Output of a DFT surrogate for known or invented materials (not simulated directly)

- a-Al2O3/largely disordered Al3Zr interface: ML-DFT-r2SCAN (remark: a learned potential made the glass) unrelaxed work of separation 1.83 J/m²
- MoIr3/AlGaN2(10-10) interface: ML-r2SCAN with HSE06 band edges (remark: this method failed a lab check) electron barrier 2.13 eV
- Ca2SiO4 (Pnma), Ca and Si on each other's sites, charge: 0: ML-DFT-r2SCAN energy to exchange two nearby atoms 4.67 eV
- (0001)-oriented CuInSn4 surface (#167): ML-DFT-r2SCAN work function 4.14 eV
- Nb(110) on MoB2(01−12) (rhombohedral MoB2 structure): ML-r2SCAN+rVV10 (remark: this method failed a lab check) work of separation 4.52 J/m²
- (0001)-oriented tungsten(IV) oxide surface (#194): an ML model of the study of adsorption in HSE06+D4 (starting from r2SCAN's structures) adsorption energy of H by HSE06+D4 1.63 eV
- amorphous Si80La20 oxynitride with 6% N: an ML model of a learned potential density 3.13 g/cm³
- scandium disilicide (#180), Si interstitial migration, path: the easiest: ML-r2SCAN on a learned potential's paths migration barrier 0.29 eV
- KLiGeF6 (#119): ML-DFT-r2SCAN energy of formation -2.97 eV per atom
- K12GdTl3Cl17 (#64): ML-r2SCAN+rVV10 energy of formation -2.10 eV per atom
- In3Ag2As3Se7S3 (#44): ML-DFT-HSE06 predicted band gap 1.16 eV
- In0.3125Al0.6875As0.6875P0.3125–Ge0.96875Si0.03125 heterointerface, pseudomorphic on ZnSe(110): ML-HSE06 + SOC (remark: this method failed a lab check) hole barrier from the first layer into the second -1.04 eV